# Predictions of a model fitted to DFT for real and hypothetical materials (not simulated directly)

When MnCa3Ba3Ge2Te9 [P-1] is calculated with ML-HSE06, the predicted band gap is 1.73 eV.

We ran ML-HSE06 on Pd3TlBa4O12 [C2/m] and found that its predicted band gap is 0.00 eV.

When AlFeCe3Te7 [P6_3] is calculated with ML-HSE06, the predicted band gap is 1.65 eV.

When Th3RuO8 [P4/nbm] is calculated with ML-HSE06, the predicted band gap is 2.04 eV.